Rough figures, taken from calculations and perturbed at random

compound & space group & case & functional & remark & result \\
\hline
monoclinic ZrO2 & P21/c & Cl on O's site next to a vacancy of O & approximate HSE & - & binding energy (positive if they attract) (Cl_O(+1) + v_O(+2) → Cl_O–v_O(+3)) 0.35 eV \\
rutile (titania) & - & complex formed by a magnesium dopant on a titanium site and an aluminum dopant on a titanium site & approximate HSE & sensitive to the host's soft mode; the host may rearrange around Al_Ti–Mg_Ti(+1) & binding energy (positive if they attract) (Al_Ti(+1) + Mg_Ti(0) → Al_Ti–Mg_Ti(+1)) 1.09 eV \\
alpha-quartz GeO2 & P3121 & interstitial H next to interstitial H & approximate HSE & the host may rearrange around H_i(-1) & binding energy (positive if they attract) (Fermi level at the conduction band's bottom) 0.92 eV \\
monoclinic hafnium dioxide & - & complex formed by a titanium dopant on a hafnium site and a carbon dopant on an oxygen site & approximate HSE & - & binding energy (positive if they attract) (Fermi level at mid-gap) 1.5 eV \\
4H-carborundum & - & complex formed by an oxygen dopant on a carbon site and a magnesium dopant on a silicon site & approximate HSE & - & binding energy (positive if they attract) (Mg_Si(-2) + O_C(+1) → Mg_Si–O_C(-1)) 3.11 eV \\
wurtzite GaN & P63mc & S on N's site next to a vacancy of N & approximate HSE & - & binding energy (positive if they attract) (between neutral defects) 1.32 eV \\
hexagonal boron nitride & - & complex formed by a silicon dopant on a boron site and a boron-on-nitrogen antisite defect & approximate HSE & - & binding energy (positive if they attract) (B_N(0) + Si_B(+1) → B_N–Si_B(+1)) 0.65 eV \\
wurtzite zinc(II) oxide & - & complex formed by the hydrogen interstitial and a nitrogen dopant on an oxygen site & approximate HSE & N_O–H_i(+4) may not be converged; the host may rearrange around N_O(+3) & binding energy (positive if they attract) (Fermi level at the valence band's top) -0.89 eV \\